Predictions of a model fitted to DFT for materials that may not exist:

* MgCu₂SiTeSe₃ [Cm, monoclinic]: ML-r2SCAN and r2SCAN+rVV10 electronic dielectric constant 7.78